Read every value below as a machine-learned estimate of what the stated method would give, not as a calculation or measurement. Some random noise has been added.

Turning to monolayer WS2 with one Na atom in place of a host W atom sitting right next to the W vacancy, the estimated HSE06 neutral complex binding energy amounts to 1.06 eV.
At the estimated HSE06 level, the binding energy (positive if they attract) (between neutral defects) for a nearest-neighbor C_Zr–Ga_Zr pair in HZO (HfZrO4) (Pc, ordered alloy phase) is about 0.4 eV.
System: a Bi–H defect pair (Bi_As–H_As) in cubic BAs; functional: estimated HSE06; binding energy of the complex for neutral pair from neutral constituents (positive means attraction): 0.44 eV.
System: an Au substitutional on Hf next to a Ga substitutional on Zr in ordered Hf0.5Zr0.5O2 (Pc, an ordered alloy); functional: estimated HSE06; E_bind (> 0 is attractive) for neutral defects: about 0.30 eV.
For a pair made of Br incorporated on the O sublattice and an interstitial Ag atom (Br_{O}–Ag_{i}) in rutile TiO2, estimated HSE06 gives the pair binding energy (neutral defects, positive = bound) as -0.3 eV.
Question: For the Ca–vacancy complex (Ca_Y–Vac_O) in cubic yttrium(III) oxide (#206), what is the binding energy (positive if they attract) (between neutral defects) in estimated HSE06? Answer: 4.9 eV.
The table lists the estimated HSE06 complex binding energy (energy released on pairing) for neutral defects for interstitial Hf next to interstitial Zn in zinc-blende GaP (F-43m) as 0.5 eV.
Using estimated HSE06, we find that the binding energy of the complex (isolated defects minus complex) for neutral pair from neutral constituents for the Moᵢ-Cuᵢ associate in zinc-blende SeZn (F4̄3m) is about 0.83 eV.
Property: binding energy E_b (neutral pair from neutral constituents, positive = bound); system: a vacancy of O next to interstitial Ta in bixbyite In2O3 (Ia-3); estimated HSE06 value: 1.0 eV.
Estimated binding energy (positive if they attract) (between neutral defects) for a Ca atom occupying a Si lattice site paired with a S atom occupying a C lattice site in 3C-SiC (estimated HSE06): about 3.3 eV.
